Surrogate-model predictions

According to ML-r2SCAN+rVV10, CoAl(110)/TiO2-terminated cubic perovskite-structured BaTiO3(001) (remark: this method failed a lab check: a work of adhesion's change between two substrates) has a work of separation of 1.8 J/m².

At the ML-r2SCAN+rVV10 level, the Ac(111) [Fm-3m]/OsSi(100) [P213] interface (remark: this method failed a lab check: work of separation) shows a work of separation of 3.5 J/m².

At the ML-r2SCAN+rVV10 level, the IrO2(100) [P42/mnm]/Ti2C(110) [Fd-3m] interface shows a work of separation of 6.9 J/m².

According to ML-r2SCAN+rVV10, P63mc CdS(11-20) on Pm-3m Sr3BiN(110) has a work of separation of 1.2 J/m².

According to ML-r2SCAN+rVV10, Pm-3m Pd3Sn(100) on P4/mmm SrNb4O6(001) has a work of separation of 1.7 J/m².

According to ML-r2SCAN+rVV10, the Ir3Si(110) [I4/mcm]/ZrTe(10-11) [P-6m2] interface has a work of separation of 4.2 J/m².

According to ML-r2SCAN+rVV10, the PbSe(111) [Fm-3m]/K2O(111) [Fm-3m] interface has a work of separation of 0.9 J/m².

At the ML-r2SCAN+rVV10 level, Im-3m Na(110) on C2/m TaAs2(20-1) shows a work of separation of 1.4 J/m².

At the ML-r2SCAN+rVV10 level, P63/mmc Be(10-11) on I4/mmm La2O2Te(103) (remark: this method failed a lab check: work of separation) shows a work of separation of 1.2 J/m².

At the ML-r2SCAN+rVV10 level, the CrB4(100) [Pnnm]/LaCuO3(01-12) [R-3c] interface shows a work of separation of 5.3 J/m².

According to ML-r2SCAN+rVV10, the NdCd(100) [Pm-3m]/Au(111) [Fm-3m] interface has a work of separation of 3.1 J/m².

At the ML-r2SCAN+rVV10 level, the TiAl3(112) [I4/mmm]/ZrO2(110) [Fm-3m] interface (remark: this method failed a lab check: work of separation) shows a work of separation of 1.5 J/m².

According to ML-r2SCAN+rVV10, the Nb2B3(010) [Cmcm]/CaTi2O4(010) [Cmcm] interface has a work of separation of 3.8 J/m².

At the ML-r2SCAN+rVV10 level, Fm-3m Ag(110) on Pnnm InS(100) (remark: this method failed a lab check: work of separation) shows a work of separation of 0.6 J/m².

At the ML-r2SCAN+rVV10 level, the CuAl(001) [C2/m]/CoGe(100) [C2/m] interface shows a work of separation of 2.6 J/m².

According to ML-r2SCAN+rVV10, the LiPb(01-12) [R-3m]/NiS(02-21) [R3m] interface has a work of separation of 1.3 J/m².

According to ML-r2SCAN+rVV10, the Co2MnGe(110) [Fm-3m]/YScO3(001) [Pnma] interface (remark: this method failed a lab check: work of separation) has a work of separation of 2.1 J/m².

According to ML-r2SCAN+rVV10, the PtCoO2(0001) [R-3m]/BaSnF6(11-20) [R-3] interface (remark: this method failed a lab check: work of separation) has a work of separation of 1.1 J/m².

According to ML-r2SCAN+rVV10, Cmcm Pd3Te2(021) on P-3m1 BaMg2P2(0001) (remark: this method failed a lab check: work of separation) has a work of separation of 1.4 J/m².

According to ML-r2SCAN+rVV10, the Ba2PCl(0001) [R-3m]/BaCu2S2(001) [Pnma] interface has a work of separation of 0.6 J/m².

At the ML-r2SCAN+rVV10 level, the K3P(10-10) [P63/mmc]/LaYO3(110) [Pnma] interface shows a work of separation of 1 J/m².

According to ML-r2SCAN+rVV10, the YNi2(111) [Fd-3m]/HfSe2(0001) [P-3m1] interface (remark: this method failed a lab check: work of separation) has a work of separation of 1.7 J/m².

At the ML-r2SCAN+rVV10 level, R-3c Ti2O3(0001) on P3112 V6C5(0001) shows a work of separation of 3.3 J/m².

At the ML-r2SCAN+rVV10 level, the HoHg(111) [Pm-3m]/TaB(010) [Cmcm] interface shows a work of separation of 3.5 J/m².